# Surrogate-model predictions for known or invented materials (not calculations)

We ran ML-r2SCAN on Cr4NbV (space group F-43m, cubic) and found that its lowest plasmon energy is 10.4 eV. When Ba4YZr5 (space group Cmmm, orthorhombic) is calculated with ML-r2SCAN, the N(EF) is 0.96 per eV per atom. When LiO5PZr (space group Pnma, orthorhombic) is calculated with ML-r2SCAN, the largest phonon frequency in the Brillouin zone is 1208 1/cm. When AcNa2S4Y (space group P2/m, monoclinic) is calculated with ML-r2SCAN+rVV10, the formation enthalpy with spin-orbit coupling is -2.13 eV/atom.